This thesis concerns Ti4.6994Nb0.4086Ge2.165Al0.727 (P63/mcm, No. 193), which has an ML-estimated unit-cell parameter a of 8.2 ångströms.
F2 [P63/mmc, No. 194]; ML-estimated lattice constant a; 4.882 Å